Values estimated by a neural network for possibly hypothetical materials.

NaHFO₅·H₂O (C2/c, monoclinic) was studied in ML-r²SCAN+rVV10, where its hole effective mass mh* equals 12.5 m0.

Within ML-r²SCAN+U, VAsO₄F (P2/c, monoclinic) is found to have a hole effective mass mh* of 13.0 m0.